Machine-learning estimates, not calculations

| Crystal | Method | Remark | Ideal work of separation [J/m²] |
|---|---|---|---|
| P63/mmc CuS(0001) on Fm-3m Rh(111) | ML-r²SCAN+rVV10 | - | 2.31 |
| Pd(001) on Al₂SiO₅(101) | ML-r²SCAN+rVV10 | this method failed a lab check: a work of adhesion's change between two substrates | 1.03 |
| Ta₅N₆(101̄0)/YNi₂(110) junction | ML-r²SCAN+rVV10 | - | 3.83 |
| InGaP₂(100) [zincblende (110)]/Sr₃GeO(100) junction | ML-r²SCAN+rVV10 | - | 1.3 |